ML estimates for possibly hypothetical materials.

With ML-r2SCAN+rVV10, we obtain for C₁₅H₁₇IO in Pbca a mean electron mass of 5.6 m_e.

With ML-r2SCAN, we obtain for BaSrBeO₃ in P2₁/c a mean electron mass of 0.71 m_e.

Calculations on LaY7O12 in C2/c with ML-HSE06 with spin-orbit coupling where it matters, over all directions yield a mean electron mass of 0.61 m_e.

With ML-r2SCAN, we obtain for Ba₃CaGe₂ in Ibam a mean electron mass of 0.259 m_e.

With ML-r2SCAN, we obtain for K₃RaTi₆Ni₂F₂₈ in I4/mmm a mean electron mass of 15.9 m_e.

With ML-r2SCAN+rVV10, we obtain for C₁₅H₁₂N₄Se₄Cr in P1̄ a mean electron mass of 5.2 m_e.

With ML-r2SCAN, we obtain for Na₂Lu(CS₃)(PS₄) in P2₁/m a mean electron mass of 1.74 m_e.

Calculations on copper(II) triflate (CuC₂S₂O₆F₆) in P1̄ with ML-r2SCAN+rVV10 yield a mean electron mass of 29 m_e.

With ML-r2SCAN+rVV10, we obtain for Mg₃SbTeIrSe₃ in P2₁/c a mean electron mass of 0.46 m_e.

Calculations on BaSr₃H₃₂Ru₄ in Immm with ML-r2SCAN yield a mean electron mass of 1.87 m_e.

Calculations on KHf₆FeAg₂Br₁₇ in P1 with ML-r2SCAN+rVV10 yield a mean electron mass of 10.1 m_e.

Calculations on RaPbCl₄ in I4₁/amd with ML-r2SCAN+rVV10 yield a mean electron mass of 0.92 m_e.